Machine-learning estimates, not calculations

Task: estimate the ML-HSE06 result for Ba on Hf's site next to interstitial Be in monoclinic HfO2 (space group P21/c) (remark: shallow levels aren't counted).
Answer: transition level for +2/0 relative to the VBM 1.07 eV

Task: estimate the ML-HSE06 result for one S atom in place of a host O atom directly beside Ca at a site normally held by Al in α-Al2O3 (space group R-3c) (remark: shallow levels aren't counted).
Answer: transition level for +4/+3 relative to the VBM 0.47 eV